A fitted model's guesses for materials that may not exist

formula; symmetry; case; functional; remark; result
Ia-3 Lu2O3(110) on Cmcm InVO4(011); -; -; ML-r2SCAN+rVV10 with HSE06 band edges; -; valence offset (film less substrate) 1.1 eV
cubic NaCl(100) on top of monoclinic Nb2O5(111); -; -; ML-r2SCAN+rVV10; this method failed a lab check; work of separation 0.4 J/m²
a-P0.61B0.26La0.13O2.11; -; -; ML-r2SCAN+rVV10; a learned potential made the glass; formation energy -2.6 eV/atom
HfTh4TiN8; Cmm2; (131) surface, from the bulk band edges; ML-r2SCAN; -; ionization potential 3.7 eV
Ge3SiS8; P-42m; (101) surface; ML-r2SCAN+rVV10; -; surface energy 0.5 J/m2
AgCd3Se3; #148; -; ML-r2SCAN; -; plasma frequency 2.1 eV
CaY4Pt4; #140; -; ML-r2SCAN; -; shear modulus 25 GPa
(001) BaLaRhSn surface; #59; -; ML-r2SCAN+rVV10; -; work function 2.0 eV
TlMn2VF8; #2; -; ML-HSE06; -; predicted band gap 3.1 eV
Ta8Zr9SnB36; R-3m; -; ML-r2SCAN; -; shear modulus 221 GPa
Ti5Bi5Sb4C6; #10; neutral missing titanium atom, Ti-rich; ML-r2SCAN; -; formation energy 4.6 eV
Ti3Au/Si(001) contact, with segregated P; -; -; ML-r2SCAN; -; interface energy 0.0 J/m²
CsTaB2O6; #8; -; ML-r2SCAN, quasi-harmonic to first order; -; mean linear thermal expansion at 300 K by r2SCAN 8 10⁻⁶/K
FrAsCl2F2; #63; -; ML-HSE06; -; formation energy -1.8 eV/atom
Sr7NiO8; #123; -; ML-HSE06; -; electronic permittivity 3.5
Ce2MnO2S2; #12; single Ce ↔ S site swap, charge: 0; ML-r2SCAN; -; energy to exchange two nearby atoms 7.0 eV
amorphous Ga93Ti7 oxide; -; -; ML-r2SCAN+rVV10; a learned potential made the glass; density 5.1 g/cm³
calcium indate (CaIn2O4); #190; -; ML-r2SCAN; -; hole mass 4 m_e
Fe3Te6NiGa2; #164; neutral missing tellurium atom, Te-rich; ML-r2SCAN; -; formation energy 1.9 eV
Cd2Te4I3Cl3; P1; -; ML-r2SCAN+D4; -; predicted band gap 1.1 eV
monolayer PtSe2 on Cr(110); -; -; ML-r2SCAN+rVV10 with HSE06 band edges; this method failed a lab check; electron barrier 1.2 eV
Ag2Pt3TiSe6; #164; -; ML-HSE06; -; predicted band gap 0.3 eV
bilayer PdC4N2H8O4; -; -; ML-r2SCAN+rVV10; this method failed a lab check; work of separation 0.40 J/m²
Dy2Au2In; #127; -; ML-HSE06; 4f levels left out; predicted band gap 0.0 eV
Na4Cu2S3; I41/a; (110) surface; ML-r2SCAN+rVV10; -; surface energy 0.5 J/m2
Ca2RuIn; #160; -; ML-r2SCAN; -; formation energy -0.1 eV/atom
(10-10) CaMgS2 surface; #156; -; ML-r2SCAN+rVV10; -; surface energy 0.7 J/m2
TiRh3/GaAs(110) contact; -; -; ML-r2SCAN with HSE06 band edges; this method failed a lab check; electron barrier 0.6 eV
Ca2InPN4; #4; phosphorus self-interstitial; ML-HSE06; further charges may be stable; transition level above valence band (+1/0) 2.1 eV
CaV4O9; #85; -; ML-r2SCAN+U; -; mean linear thermal expansion at 300 K 12 ppm/K
Y2O2(SO4); C2/c; -; ML-r2SCAN+rVV10; -; hole mass 2.7 m_e
(110) Hf3Be2 surface; #127; -; ML-r2SCAN; -; work function 3.7 eV